Estimates, from a fitted model

Columns: ML-estimated characteristic Debye temperature [K]; ML-estimated atomic volume [Å³]
PdAs: 240 16.8
Ti₃Pt₀.₅₄Au₀.₄₆: 347 16.2
Ba₀.₅Sr₁.₅SmReO₆: 389 14.4
B₄Pd₃Be₁₆: 698 8.6
CaMg₉Ni: 364 24
InLaSe: 209 28
Ca0.74Sr0.26Pd3P: 237 17.0
EuGe2Pd3: 226 17.9
PPtS: 328 17.0
CrN₂(GeO₂)₆: 422 14.0
Nd0.2125La0.6375Fe4Sb12: 306 22
SrCu₂As₀.₇Sb₁.₃: 233 21
BaPtSb₂: 209 28
tetragonal CaCu₁.₈₂Pt₀.₀₄P₂ (I4/mmm): 345 15.9
LaNi₂Mg: 235 19.2
cubic Pd₂BaSb (Fm3̄m): 168 24
Ru₆.₇₉Fe₀.₂₁Ti₃: 391 14.3
BaP4: 243 25
Sr₂VZn₂FeO₈: 398 13.5
SmPdSi₂: 369 18.1
Pb₀.₄Sn₀.₂Se₀.₈Te₀.₆: 155 29
HfZrNbVFe: 261 17.6
TePdP: 236 20
Nb0.32Ti0.48CoSb: 381 17.4
HoV6Ge6: 508 15.2
CoSb₈Te₆: 186 30
tetragonal Fe₂MoAs₂ (I4/mmm): 342 14.2
NaSi0.7Ge0.3: 294 24
LuCrBi: 192 23
ZnSiAs₁.₆S₀.₄: 339 21
tetragonal LaPd₂P₀.₈₁Ge₁.₁₉ (I4/mmm): 296 18.4
GaRu₂Br: 214 18.2